These calculated values have been blurred a little, so none is exact.

This section concerns AgNbO3/KTaO3, pseudomorphic on KTaO3(001), whose valence band offset ΔEv (positive if lower in KTaO3) in approximate dielectric-dependent hybrid with spin–orbit coupling is 0.86 eV.
Approximate r²SCAN (VASP, relaxed) | S for Si in plane 1 (site 6, with 4 Ti and 3 Si as neighbours) at a contact of amorphous Ti0.50Si0.50 on Si, wide sample 4 | change in electron barrier height (ΔΦB,n) | about 0.3 eV
The value we adopt for the approximate HSE06 (+1/−1) CTL above the VBM of Nb on Zr's site next to interstitial O in monoclinic ZrO2 (P21/c) (remark: Nb_Zr–O_i(+1) is lower with its parts further apart) is 2.3 eV.
With exchange and correlation described by approximate PBE0, the binding energy (isolated defects minus complex) for (H_i-H_i)[0] from H_i[−1] + H_i[+1] for the hydrogen-hydrogen pair (H_i–H_i) in hexagonal La2O3 (P-3m1, #164) is about 0.66 eV.
Entry for Pt(111) on top of Zr-ended SrZrO3(010) (remark: this method failed a lab check: a work of adhesion's change between two substrates): approximate r²SCAN+rVV10 work of separation = 1.5 J m⁻².
Entry for the tantalum-silicon pair (TaHf–SiHf) in HfO2 (Pca2_1, #29): approximate r2SCAN metastable (0/−1) CTL above the VBM = 4.14 eV.
Note on N on O's site next to Ti on Hf's site in HfSiO4 (I41/amd): binding energy (isolated defects minus complex) for (N_O-Ti_Hf)[−3] from N_O[−1] + Ti_Hf[−2] with approximate r2SCAN is -0.91 eV.
Density functional theory with approximate HSE06 puts the metastable (0/−1) CTL below the CBM for the fluorine-calcium pair (FO–CaZr) in monoclinic ZrO2 (P2_1/c, #14) at 4.47 eV.
Question: For the IrAs3(110) (Im-3)/BeS(110) (F-43m) heterojunction, what is the valence band offset ΔEv (positive if lower in BeS) in approximate r²SCAN+rVV10 with HSE06 band edges? Answer: about 2.81 eV.
For a system consisting of vacancy-mediated vanadium diffusion on the tungsten sublattice in W, the approximate r2SCAN energy of the highest-lying transition state in which the impurity atom moves is about 1.67 eV.
For the segregation energy E_seg from the bulk for C for Si in the film (site 7, with 7 Ti and 2 Si as neighbours) at a contact of amorphous Ti0.62Si0.38 on Si, sample 1, the approximate r²SCAN (Ansatz, on VASP's structure) value is about 0.14 eV.
The approximate r²SCAN+rVV10 with HSE06 band edges result for the valence band offset ΔEv (positive if lower in ZrNBr) of monolayer ZrNBr stacked on monolayer WS2 (remark: this method failed a lab check: barrier for holes) is about 0.76 eV.
Question: For diffusion of the C_O-Vac_O complex in corundum Al2O3 (q = 0), what is the energy barrier for three-dimensional migration in approximate HSE06? Answer: 2.8 eV.
Entry for diffusion of the Zn_Mo-Vac_Mo complex in Mo: approximate r2SCAN diffusivity activation energy EA = 4.45 eV.
Here the electron injection barrier for KAuO2(001) (Pmmm) covered by HfN(100) (Fm-3m) (remark: this method failed a lab check: a barrier's change between two metals on one substrate) is given by approximate r²SCAN+rVV10 with HSE06 band edges as 2.0 eV.
Next is Zn0.5Mg0.5Se/Hg0.3125Zn0.6875S0.9375Se0.0625, pseudomorphic on ZnSe(001), where approximate HSE06 with spin–orbit coupling puts the valence band offset ΔEv (positive if lower in Hg0.3125Zn0.6875S0.9375Se0.0625) at -0.11 eV.
